Predictions of a model fitted to DFT for known or invented materials.

ML-r2SCAN+rVV10 run on Ra3Be2Sb4 in C2/m finished: plasma frequency = 1.1 eV
ML-r2SCAN with HSE06's shift run on amorphous Ta52Zr38La10 oxide (remark: a learned potential made the glass; this method failed a lab check) finished: predicted Tauc gap = 4.8 eV
ML-r²SCAN run on SrAgGe2 in Pnma, (112) facet finished: surface energy = 0.7 J/m²
ML-r2SCAN with HSE06 band edges run on MgGa3SnP5 in P1, P on Ga's site, in the growth that favours it most (remark: further charges may be stable) finished: formation energy with Fermi level in mid gap = 1.9 eV
ML-r2SCAN on a learned potential's paths run on Sn in Fm-3m, Sn migration by the vacancy mechanism, path: the easiest finished: migration barrier = 0.2 eV
ML-r2SCAN+rVV10 run on Sr2Bi2O2S3 in C2/m (remark: without LO-TO splitting) finished: highest zone-center phonon = 583 cm⁻¹
ML-r²SCAN run on K in the Co matrix (T = 550 K) finished: free energy of segregation to grain boundaries = -1.9 eV
ML-r²SCAN run on ScPt3/InAlAs2 (110) stack finished: interface energy = 0.5 J/m²